Surrogate-model predictions

crystal	functional	remark	work of separation [J/m2]
tetragonal Ba3SiO5(112)/zinc-blende AlSb(110) interface	estimated r2SCAN+rVV10	-	0.76
cubic HfW2(100)/orthorhombic Ir3Si4(100) interface	estimated r2SCAN+rVV10	-	4.58
I4/mcm Cr5B3(101) on Cmc21 Bi2GeO5(100)	estimated r2SCAN+rVV10	this method failed a lab check: work of separation	3.45
NaTaO3(010)/Rh(111) interface	estimated r2SCAN+rVV10	this method failed a lab check: a work of adhesion's change between two substrates	0.8
cubic Mg2Ge(111)/trigonal La2O2Se(0001) interface	estimated r2SCAN+rVV10	-	0.88
cubic Ir(100)/cubic BaS(100) interface	estimated r2SCAN+rVV10	this method failed a lab check: work of separation	1.63
Tl(0001) on LaAlO3(11−20) (rhombohedral perovskite structure)	estimated r2SCAN+rVV10	this method failed a lab check: a work of adhesion's change between two substrates	0.5
CsCl-type PrCd(110)/orthorhombic YGe3(010) interface	estimated r2SCAN+rVV10	-	2.31